Neural-network predictions for materials that may not exist (not calculations):

Crystal	Functional	Remark	Result
LaScO₃/KTaO₃, pseudomorphic on PbSnO₃(001)	an ML model of a dielectric-dependent hybrid+SOC	this method failed a lab check	electron barrier from LaScO₃ into KTaO₃ -2.44 eV
LaInO₃/Sr₀.₅Ba₀.₅HfO₃, pseudomorphic on Ba₀.₅Ca₀.₅Zr₀.₂₅Hf₀.₇₅O₃(001)	an ML model of a dielectric-dependent hybrid+SOC	this method failed a lab check	electron barrier from LaInO₃ into Ba₀.₅Sr₀.₅HfO₃ 0.58 eV
β-AlGa₀.₅In₀.₅O₃/β-Ga₁.₇₅In₀.₂₅O₃, pseudomorphic on β-AlGaO₃(001)	an ML model of a dielectric-dependent hybrid+SOC	this method failed a lab check	electron barrier from β-AlIn₀.₅Ga₀.₅O₃ into β-In₀.₂₅Ga₁.₇₅O₃ -0.24 eV
β-Ga₁.₂₅Al₀.₇₅O₃/β-Ga₀.₇₅Al₁.₂₅O₃, pseudomorphic on β-Al₀.₅Ga₁.₅O₃(001)	an ML model of a dielectric-dependent hybrid+SOC	this method failed a lab check	electron barrier from β-Al₀.₇₅Ga₁.₂₅O₃ into β-Al₁.₂₅Ga₀.₇₅O₃ 0.48 eV